1. Cs2Sr8CeC3O17 (space group #176): ML-r²SCAN vibrational free energy (600 K) -75 meV/atom
2. Sr2NiGe3Au (space group #123): ML-r²SCAN sunlight absorbed by an opaque piece 44 %